These calculated values have been blurred a little, so none is exact

{"formula": "monoclinic HfO2", "sg": "P21/c", "case": "Ca on Hf's site next to Ta on Hf's site", "xc": "approximate hybrid DFT (HSE06)", "remark": "the host may rearrange around Ca_Hf(0)", "binding energy (positive if they attract) (between neutral defects) [eV]": 3.13}
{"formula": "monoclinic zirconium(IV) oxide", "case": "Mg-Hf pair (Mg_Zr–Hf_Zr)", "xc": "approximate hybrid DFT (HSE06)", "binding energy (positive if they attract) (between neutral defects) [eV]": -0.4}
{"formula": "wurtzite GaN", "sg": "P63mc", "case": "Sc on Ga's site next to interstitial F", "xc": "approximate hybrid DFT (HSE06)", "remark": "Sc_Ga–F_i can rearrange into a lower defect; F_i can rearrange into a lower defect", "binding energy (positive if they attract) (Sc_Ga(0) + F_i(-1) → Sc_Ga–F_i(-1)) [eV]": 0.51}
{"formula": "low quartz (silicon(IV) oxide)", "case": "Li-Ge pair (Li_i–Ge_Si)", "xc": "approximate hybrid DFT (HSE06)", "binding energy (positive if they attract) (between neutral defects) [eV]": 2.16}
{"formula": "carborundum (SiC)", "sg": "F-43m", "case": "interstitial vanadium diffusion, 3C, q = +2, unpaired electrons: 3", "xc": "approximate DFT (r2SCAN)", "remark": "If the spin changes on the way, to 1 unpaired electrons, the barrier in r2SCAN could be as low as 2.49 eV; If the spin changes on the way, to 1 unpaired electrons, the barrier in HSE06 could be as low as 2.58 eV", "migration barrier (in all three dimensions) [eV]": 2.79}
{"formula": "alpha-aluminum(III) oxide", "sg": "R-3c", "case": "Mg-La pair (Mg_Al–La_Al)", "xc": "approximate hybrid DFT (HSE06)", "transition level above valence band (0/-1) [eV]": 1.56}
{"formula": "elemental silicon-I", "case": "Na-Ga pair (Na_i–Ga_Si)", "xc": "approximate hybrid DFT (HSE06)", "binding energy (positive if they attract) (between neutral defects) [eV]": 1.72}
{"formula": "wurtzite aluminium nitride", "sg": "P63mc", "case": "vacancy-O pair (V_N–O_N)", "xc": "approximate hybrid DFT (HSE06)", "binding energy (positive if they attract) (between neutral defects) [eV]": 1.71}